formula	space group	theory	position of the lowest plasmon resonance [eV]
Ti4In5Ge2	P2/m	ML-r2SCAN	14.3
Cr4AlC2Ge	P-6m2	ML-r2SCAN	15.9
HfScCr	P4/nmm	ML-r2SCAN	14.6
CaLaAu2	Fm-3m	ML-r2SCAN	10.9
Ca2Rh5InGa2	P4/mbm	ML-r2SCAN	12.3
Cu2HfGe	P63/mmc	ML-r2SCAN	16.5
Ca2Y2Zr6Ga6Ni	Im-3m	ML-r2SCAN	14.2
CeLa	Cmcm	ML-r2SCAN	10.3
Tb3Ag7B2	P63/mmc	ML-r2SCAN	10.5
Sr5Ta3Nb14O27	Cmmm	ML-r2SCAN	10.8
Ti4RhPt3	I4/mmm	ML-r2SCAN	12.1
BaZnGeN	P4/nmm	ML-r2SCAN	10.3
NiAgGe4	I4/mcm	ML-r2SCAN	16.1
Sc3Mg3Zn2	R3m	ML-r2SCAN	12.6
CuHfSnLa3	Pmma	ML-r2SCAN+rVV10	12.2
Fe5Co35As24N16	Cm	ML-r2SCAN	19.6